Neural-network predictions for real and hypothetical materials

CuTa$_{3}$O$_{8}$ in Pmma
functional: ML-HSEsol
estimated band gap: 2.14 eV

ZrTiCu$_{3}$Rh$_{5}$ in P4/mmm
functional: ML-hybrid DFT (HSE06)
estimated band gap: 0.00 eV

Mg$_{2}$SnSiP$_{4}$ in Pc
functional: ML-hybrid DFT (HSE06)
estimated band gap: 2.36 eV

WO2Cl2 in P-1
functional: ML-hybrid DFT (HSE06)
estimated band gap: 3.17 eV

K$_{3}$NiS$_{2}$ in R$\bar{3}$c
functional: ML-hybrid DFT (HSE06)
estimated band gap: 2.45 eV

Hf6Sc3MoRu3Rh9 in P21/m
functional: ML-hybrid DFT (HSE06)
estimated band gap: 0.00 eV

Ga$_{2}$Rh$_{3}$O$_{8}$ in C2/m
functional: ML-hybrid DFT (HSE06)
estimated band gap: 0.06 eV

CaMoCrO9P2 in Pnma, #62
functional: ML-hybrid DFT (HSE06)
estimated band gap: 2.22 eV

Cs9TaV8I6 in P4
functional: ML-DD-r2SCANH with spin-orbit coupling
estimated band gap: 1.66 eV

Ti$_{5}$AmO$_{2}$N$_{2}$ in R$\bar{3}$m
functional: ML-hybrid DFT (HSE06)
estimated band gap: 0.00 eV

ZrSeN$_{2}$O$_{6}$ in P$\bar{1}$
functional: ML-hybrid DFT (HSE06)
estimated band gap: 4.15 eV

BaSrHfMnO$_{6}$ in Pmm2
functional: ML-hybrid DFT (HSE06)
estimated band gap: 3.04 eV